# Estimates from a network trained on simulations

LaSn$_2$ (space group Cmcm, orthorhombic), (150) face by ML-r²SCAN -> surface energy γ 0.8 J m⁻²